Machine-learning estimates, not calculations

P-6m2 WN(0001) on I41/amd Sn(100) was studied in ML-estimated r²SCAN+rVV10, where its work of separation W_sep equals 3.2 J m-2.
Within ML-estimated r²SCAN+rVV10, CrB-type NiB (010) covered by orthorhombic Hf3AlN (021) is found to have a work of separation W_sep of 4.1 J m-2.
Within ML-estimated r²SCAN+rVV10, α-V2C (010) covered by bcc Nb (110) is found to have a work of separation W_sep of 4.9 J m-2.
cubic SiGe (110) covered by orthorhombic Sr3P4 (010) was studied in ML-estimated r²SCAN+rVV10, where its work of separation W_sep equals 1.2 J m-2.
hexagonal CdS (10-10) covered by C49 ZrSi2 (001) was studied in ML-estimated r²SCAN+rVV10 (remark: this method failed a lab check: work of separation), where its work of separation W_sep equals 1 J m-2.
Within ML-estimated r²SCAN+rVV10, tetragonal MgF2 (110) covered by trigonal ZrS2 (0001) is found to have a work of separation W_sep of 0.2 J m-2.
Within ML-estimated r²SCAN+rVV10, cubic LaH2 (110) covered by TiSi2 (001) (Fddd) is found to have a work of separation W_sep of 1.8 J m-2.
cubic ZrO2 (110) covered by cubic NiAl (110) was studied in ML-estimated r²SCAN+rVV10 (remark: this method failed a lab check: work of separation), where its work of separation W_sep equals 1.5 J m-2.